Within ML-DFT (r2SCAN), amorphous FeGaCo (atomic ratio Fe:Ga:Co = 72:16:12) (remark: a learned potential made the glass) is found to have a gravimetric density of 7.81 g/cm^3.
amorphous Fe67Si21La12 oxide was studied in ML-r2SCAN+rVV10 (remark: a learned potential made the glass), where its gravimetric density equals 4.66 g/cm^3.
amorphous Co₃₈Nb₂₉Ni₁₀P₂₃ was studied in ML-DFT (r2SCAN) (remark: a learned potential made the glass), where its gravimetric density equals 8.00 g/cm^3.
amorphous Hf60Si30Ti10 oxide was studied in ML-r2SCAN+rVV10 (remark: a learned potential made the glass), where its gravimetric density equals 6.64 g/cm^3.
Within ML-DFT (r2SCAN), amorphous Ni45W34B21 (remark: a learned potential made the glass) is found to have a gravimetric density of 13.33 g/cm^3.
Within ML-DFT (r2SCAN), amorphous Ni50Ti21Fe16P13 (remark: a learned potential made the glass) is found to have a gravimetric density of 7.20 g/cm^3.
Within ML-r2SCAN+rVV10, amorphous Zr₀.₅₆Al₀.₃₇Ta₀.₀₇O₁.₈₅ (remark: a learned potential made the glass) is found to have a gravimetric density of 5.06 g/cm^3.
Within ML-r2SCAN+rVV10, amorphous Sb68Zr10Se22 (remark: a learned potential made the glass) is found to have a gravimetric density of 5.88 g/cm^3.